Estimated by a model fitted to DFT

Q: What does ML-estimated r2SCAN+rVV10 give for a film of Cu3Au (111) on Ti-terminated 312 MAX-type Ti3SiC2 (0001) (remark: this method has passed no lab check, and failed one on pairs that react)?
A: The work of separation is 4.05 J m-2.

Q: What does ML-estimated r2SCAN+rVV10 give for cubic YPd3 (100) on a hexagonal LaSeF (10-14) substrate (remark: this method failed a lab check: work of separation)?
A: The work of separation is 1.68 J m-2.

Task: estimate the ML-estimated r2SCAN+rVV10 result for Pbam Ru5Si3(010) on Im-3m V(110).
Answer: work of separation 5.24 J m-2

Task: estimate the ML-estimated r2SCAN+rVV10 result for Cmcm Zr3AlN(021) on Immm CsO(011) (remark: this method failed a lab check: work of separation).
Answer: work of separation 0.45 J m-2

Task: estimate the ML-estimated r2SCAN+rVV10 result for tetragonal TaMoN (001) on a hexagonal Nb2GaC (0001) substrate.
Answer: work of separation 3.21 J m-2

Q: What does ML-estimated r2SCAN+rVV10 give for hexagonal LiPd (10-10) on a cubic BaMoO3 (110) substrate?
A: The work of separation is 1.53 J m-2.

Task: estimate the ML-estimated r2SCAN+rVV10 result for cubic PdCu3 (111) on a WC-type MoP (0001) substrate.
Answer: work of separation 4.02 J m-2

Q: What does ML-estimated r2SCAN+rVV10 give for tetragonal NbPd3 (001) on an orthorhombic Nb2C (100) substrate?
A: The work of separation is 4.11 J m-2.

Task: estimate the ML-estimated r2SCAN+rVV10 result for Fm-3m TiN(100) on Fm-3m Rh2P(100).
Answer: work of separation 3.16 J m-2

Task: estimate the ML-estimated r2SCAN+rVV10 result for bcc Li (111) on a perovskite Ti3AlC (100) substrate.
Answer: work of separation 1.73 J m-2

Task: estimate the ML-estimated r2SCAN+rVV10 result for hexagonal Nb2AlC (0001) on a rhombohedral KHoS2 (0001) substrate (remark: this method failed a lab check: work of separation).
Answer: work of separation 0.42 J m-2

Q: What does ML-estimated r2SCAN+rVV10 give for R-3c Ga2O3(01-12) on I41/amd SrCu2O2(100)?
A: The work of separation is 1.81 J m-2.

Task: estimate the ML-estimated r2SCAN+rVV10 result for cubic LaPb3 (100) on a tetragonal HfO2 (001) substrate (remark: this method failed a lab check: work of separation).
Answer: work of separation 1.26 J m-2

Task: estimate the ML-estimated r2SCAN+rVV10 result for monoclinic Pt3Si (110) on a hexagonal Tm (0001) substrate.
Answer: work of separation 4.68 J m-2

Q: What does ML-estimated r2SCAN+rVV10 give for Pm-3m RbGeI3(100) on Pm-3m KZnF3(110)?
A: The work of separation is 0.31 J m-2.

Task: estimate the ML-estimated r2SCAN+rVV10 result for a film of Pb (111) on Sn-terminated 211 MAX-type Zr2SnC (0001) (remark: this method has passed no lab check, and failed one on pairs that react).
Answer: work of separation 1.55 J m-2